Machine-learning estimates for real and hypothetical materials (not calculations)

With ML-r²SCAN+rVV10 with HSE06 band edges, we obtain for ZnAl$_{2}$O$_{4}$(111) [Fd$\bar{3}$m] covered by BaMoO$_{3}$(100) [Pm$\bar{3}$m] (remark: this method failed a lab check) an E$_{c}$ − E$_{F}$ at the interface of 2.2 eV.
With ML-HSE06, we obtain for RbTl2LaCl6 (space group P4/n) a predicted energy band gap of 5.2 eV.
With ML-r²SCAN+rVV10 with HSE06 band edges, we obtain for iron at the tantalum position in sulvanite-type Cu$_{3}$TaTe$_{4}$ (remark: further charges may be stable) a (0/+) level relative to the valence band maximum of 0.3 eV.
Calculations on K$_{2}$Pd(CN)$_{4}$ (space group P2$_{1}$/c) with ML-r²SCAN yield an average electron effective mass of 3 m_0.
With ML-r²SCAN, we obtain for the (201) surface of Ba2RhNpS6 (space group Pnma) a specific surface energy of 0.6 J/m2.
Calculations on the amorphous Al$_{2}$O$_{3}$/crystalline NiAlC$_{2}$ interface, with 7 interfacial O atoms per nm² with ML-r²SCAN (remark: a learned potential made the glass; this method failed a lab check) yield an effective gate work function φ$_{m}$,eff of 4.6 eV.
With ML-DD-RSH-CAM with spin-orbit coupling, we obtain for K$_{3}$Tl$_{3}$Te$_{4}$As$_{4}$Se$_{4}$ (space group R3m) a predicted energy band gap of 1.1 eV.
Calculations on the Nb$_{3}$V$_{5}$(021) surface (space group Cmmm) with ML-BEEF-vdW, on RPBE's structures yield a ΔE$_{ads}$ of N* (DFT, BEEF-vdW) of -2.7 eV.